None of the values below was calculated or measured; each is a machine-learned estimate of what the named method would yield. Some random noise has been added.

Density functional theory with ML-estimated DFT-HSE06 puts the complex binding energy (neutral defects, > 0 is attractive) for a vacancy of Ge next to Y on Si's site in zinc-blende SiGe (F-43m, an ordered alloy) at 2.9 eV.
The value we adopt for the ML-estimated DFT-HSE06 binding energy (positive if they attract) (between neutral defects) of Cr on Si's site next to Y on Si's site in diamond cubic Si (Fd-3m) is about 2.71 eV.
ML-estimated DFT-HSE06 puts the incremental binding energy (separate cluster and interstitial minus the combined complex, all neutral) for the Ta_i defect added to the Sn4V complex in silicon-I at 1.5 eV.
Our ML-estimated DFT-HSE06 estimate of the total binding energy (neutral cluster relative to all its separate neutral parts, positive if bound) for a vacancy whose nearest neighbours include one Ga and one As in germanium is about 2.2 eV.
Going by ML-estimated DFT-HSE06, the binding energy of the complex (neutral pair from neutral constituents, positive if bound) for the silver–aluminum complex (Ag(i)–Al(i)) in α-Ge should be 1.34 eV.
The table lists the ML-estimated DFT-HSE06 total binding energy for a single PBeV defect in Ge (remark: all defects neutral) as 1.99 eV.
Note on the Ba–Hf complex (Ba$_\text{Si}$–Hf$_\text{i}$) in silicon: binding energy (positive if they attract) (between neutral defects) with ML-estimated DFT-HSE06 is about 2.8 eV.
Note that the ML-estimated DFT-HSE06 E<sub>bind</sub> (isolated defects minus complex) for neutral pair from neutral constituents for the (Ge<sub>Si</sub>–Sb<sub>Si</sub>) defect complex in diamond cubic silicon is 1.1 eV.
Evaluating the interstitial detachment energy (cost of moving the added interstitial far from the cluster, all species neutral) for an extra O atom between lattice sites held at a vacancy with two C on neighbouring lattice sites in diamond-cubic Ge (Fd-3m) with ML-estimated DFT-HSE06 gives 2.1 eV.
Here the binding energy (positive if they attract) (between neutral defects) for the Cu_{Ge}–Ta_{Si} center in zincblende SiGe (F-43m, modeled as an ordered alloy) is given by ML-estimated DFT-HSE06 as 2.0 eV.
The short answer is that the ML-estimated DFT-HSE06 interstitial binding energy (relative to the existing neutral cluster and a distant neutral interstitial, positive if bound) for the Cr_i defect trapped by the vacancy-dopant cluster AlV in diamond cubic Si (Fd3̄m) is 2.3 eV.
